Neural-network predictions for materials that may not exist (not simulated directly).

crystal, space group, functional, "directionally averaged lattice thermal conductivity κl at room temperature for a monoisotopic composition (Peierls–Boltzmann equation, r2SCAN) [W/m-K]"
BaAl2VSe7, P1, ML-r2SCAN, 0.64